Predictions of a model fitted to DFT for known or invented materials (not first-principles results).

Formula; Space group; Method; ΔH_f [eV per atom]
Ca7Fe14H12O36; Cm; ML-r2SCAN+U; -1.82
In3Pt2Zn4; C2/m; ML-r2SCAN meta-GGA; -0.33
C9H14N4NiS4; P-1; ML-r2SCAN+rVV10; -0.06
ZrTi5Ru4; P4/mmm; ML-r2SCAN meta-GGA; -0.67
Tl6MgBr8; Fm-3m; ML-r2SCAN meta-GGA; -1.06
Hf5OsGe3; P6_3/mcm; ML-r2SCAN meta-GGA; -0.60
LaNdY2Ni6Pt3; P6/mmm; ML-r2SCAN meta-GGA; -0.68
La3Nd3Ru2O12; Pc; ML-r2SCAN+U; -3.10
Na18Al3Ru2O15; C2/m; ML-r2SCAN+rVV10; -1.83
CdZnSeS; R3m; ML-HSE06+D3; -0.78
Co3ZnN; Pm-3m; ML-r2SCAN meta-GGA; -0.02
Cs2NbP; P-62m; ML-r2SCAN meta-GGA; -0.36